These calculated values have been blurred a little, so none is exact

* monoclinic HfO2 (space group P21/c), Ti substituting for Hf next to Sr on the Hf sublattice: approximate HSE06 (remark: the host may rearrange around Sr_Hf–Ti_Hf(+1); a lower state of Sr_Hf–Ti_Hf(+1) may be missing; the host may rearrange around Sr_Hf–Ti_Hf(0)) thermodynamic charge transition level (+1/0) from the valence band -0.16 eV